Estimates, from a fitted model

# ML-estimated coefficient of linear thermal expansion [10⁻⁶ K⁻¹]; ML-estimated Debye temperature θ_D [K]
RhCu3 13.2 331
strontium nitride 15.6 292
PdCl 24.6 171
titanium copper oxide (TiCuO3) 7.8 451
Sn-Zn compound Sn0.29Zn0.71 19.5 256
potassium beryllium sulfide (K2BeS2) (P2_1/c) 26.4 290
potassium lead sulfide (K2PbS3) 27.1 170
cesium gallium hydride (Cs3GaH6) 30.6 163
Lu-Ni-Al compound LuNiAl 12.8 287
Cd5P3O12.02Br0.98H0.025 (P63/m) 12.1 356
gadolinium barium iron oxide (Gd2.94Ba0.06FeO6) 8.9 403
H3 Na1 O5 Se1 27.8 320
Li-La compound Li0.4La0.6 16.8 161
Ba-Ho compound Ba0.9Ho0.1 20.2 109
K-Cd-Bi compound K4CdBi2 29.9 126
O6 Pr2 S1 14.0 390
K6 Mn6 Mo3 S20 Te1 22.1 211
potassium lithium oxide (KLiO) 26.7 400
B2 C1 Rh2 Sm1 7.2 374
GaYSe3 10.8 227
hafnium titanium carbide (Hf0.31Ti0.69C0.94) 7.9 722
Ta2NSe 8.5 266
Ba4ErB3O10 11.4 336
Cd2Ir 10.8 210
sodium zirconium nickel oxide (Na0.94Zr0.6Ni0.4O2) 13.9 527
Pd-W compound Pd0.1W0.9 5.9 347
Ge4 N6 Zn1 4.3 575
HgTe0.3S0.7 5.6 149
Mo-V compound Mo0.59V0.41 7.1 421
Li2TbO3 15.5 447
barium aluminum germanide (Ba3Al2Ge2) (Immm) 15.9 211
Ba1 Ge1 Mg3 Si1 14.7 365